an ML model of a dielectric-dependent hybrid + SOC predicts that SrTiO3/BiAl0.25Sc0.75O3 on Ba0.5Sr0.5Sn0.25Ge0.75O3(001) (remark: this method failed a lab check) has a valence-band offset (first layer minus the second layer) of -0.70 eV.